crystal; symmetry; functional; remark; result
Ag2AsCu2Mg2PS8; Pmm2; ML-r2SCAN; -; static permittivity 9
Cu2ZnGeSe4(101)/Co2Al9(001) interface; -; ML-r2SCAN+rVV10; this method failed a lab check; work of separation 1.8 J/m²